Formula  Symmetry  Method  Lattice vibrational free energy at 50 K [meV per atom]
La2SrNbO6  P2_1/c  ML-r2SCAN  51.2
BaMgIn8Si2B2  R3m  ML-r2SCAN  30.9
Zr3Cr3Ga3Rh3O20  I-42m  ML-r2SCAN  72.4
MnZrTe3  C2/m  ML-r2SCAN  19.0
Ag2MnHfS4  I-42m  ML-r2SCAN  30.4
Rb3Mo2Cl9  P6_3/mmc  ML-r²SCAN+U+rVV10  26.0
Ca3AlP3  Pnma  ML-r2SCAN  40.7
Y2MgGa4SnBi2  Cm  ML-r2SCAN  20.8
Mn2ZrSnO6  R3  ML-r²SCAN+U  61.2
KAcS2  R-3m  ML-r²SCAN+rVV10  26.6
RbK2CeF8  I-4m2  ML-r2SCAN  36.8
BaAg2SiS4  I222  ML-r2SCAN  34.8
La2Mg11NiRh2S2  I4/mmm  ML-r2SCAN  34.3
YIn(AlO3)2  R-3  ML-r2SCAN  74.7
Sr3TaAs3O  Pnma  ML-r²SCAN+rVV10  31.7
NiCuF5  C2/c  ML-r2SCAN  54.8